ML-r²SCAN shifted to the HSE06 gap gives Ba2 Bi1 O9 Sc1 Ti2 (#65) a birefringence Δn at 589 nm of 0.0238.